# Machine-learning estimates for materials that may not exist (not calculations)

Within ML-r2SCAN, Co48Fe12P24Ta16 metallic glass (remark: a learned potential made the glass) is found to have a mass per unit volume of 9.89 g/cm^3. Within ML-r2SCAN+rVV10, amorphous Ni63Y22Al15 oxide (remark: a learned potential made the glass) is found to have a mass per unit volume of 5.11 g/cm^3. Within ML-r2SCAN, Al23B31Mo36Ta10 metallic glass (remark: a learned potential made the glass) is found to have a mass per unit volume of 7.97 g/cm^3. amorphous Zr55W45 oxide was studied in ML-r2SCAN+rVV10 (remark: a learned potential made the glass), where its mass per unit volume equals 5.68 g/cm^3. Within ML-r2SCAN, B3In4Ta93 metallic glass (remark: a learned potential made the glass) is found to have a mass per unit volume of 15.53 g/cm^3. Within ML-r2SCAN+rVV10, amorphous Ti69P19Si7Y5 oxide (remark: a learned potential made the glass) is found to have a mass per unit volume of 3.49 g/cm^3. Within ML-r2SCAN, Al69B20Co11 metallic glass (remark: a learned potential made the glass) is found to have a mass per unit volume of 3.62 g/cm^3. amorphous Si79Ca9Li6La6 oxide was studied in ML-r2SCAN+rVV10 (remark: a learned potential made the glass), where its mass per unit volume equals 2.63 g/cm^3.